Note: every value here is a machine-learned estimate of the named method's result; none was calculated or measured. Some random noise has been added.

Going by ML-r2SCAN+rVV10, the relaxed work of adhesion for Ag(111) on TaN-ended ε-Fe2N-type Ta2N(-12-11) with 6.9e14 C atoms per square centimetre where the two meet (remark: this method has passed no lab check, and failed one on pairs that react) should be 1.5 J/m².
If you need the work of separation (relaxed separated slabs minus the joined interface, per unit area, with the impurity on its preferred side) for the Zn(0001)/NbB(111) (CrB structure) junction incorporating N impurities at 8.5e14 cm⁻² (remark: not checked against measurements), ML-r2SCAN gives 0.51 J/m2.
The ML-r2SCAN number for the relaxed separation work (lower of the values for leaving the impurity on the film or on the substrate) of the Co(0001)/Al-ended 211 MAX-type Ti2AlN(0001) interface with F at a coverage of 0.46 ML (remark: not checked against measurements) is 3.0 J/m2.
In the case of a film of Sn(100) on fluorite-type CeO2(111) with Cr impurities at 3.5e14 cm⁻² at the interface (remark: this method failed a lab check: a work of adhesion's change between two substrates), the work of separation (relaxed, with the impurity staying on whichever surface gives the lower energy) from ML-r2SCAN+rVV10 is about 1.15 J/m2.
The entry for Co(0001)/CaF2(111) (fluorite structure) with B at 11.8 atoms per nm² between film and substrate (remark: this method failed a lab check: a work of adhesion's change between two substrates) records the ML-r2SCAN+rVV10 relaxed work of separation (cost per unit area of detaching the film, with the impurity on the more favourable face) as about 0.54 J/m2.
Within the ML-r2SCAN approximation, the relaxed separation work for the interface between Bi(0001) and ThO2(111) (fluorite structure) containing 9.0 O atoms per square nanometre (remark: not checked against measurements) takes the value about 0.5 J/m².
The ML-r2SCAN+rVV10 relaxed interfacial work of separation for Ta(110) deposited over 7.5e14 C atoms per square centimetre on B-type pentoxide-type Ta2O5(100) (remark: this method failed a lab check: a work of adhesion's change between two substrates) is 1.2 J/m².
The interfacial work of separation for the Sn(100)/Sc-ended aluminium diboride-type ScB2(0001) junction incorporating 1.1e15 N atoms per square centimetre (remark: this method has passed no lab check, and failed one on pairs that react), according to ML-r2SCAN+rVV10, is 2.43 J/m².
